Machine-learning estimates (not simulated directly).

According to ML-r²SCAN, silicon dissolved at low concentration in Sn (Fd-3m, #227) has a solution enthalpy referenced to the pure solute element of 0.75 eV.
According to ML-r²SCAN, the (210) face of CaTiCo4 (F-43m, #216) has an E_vac − EF of 3.38 eV.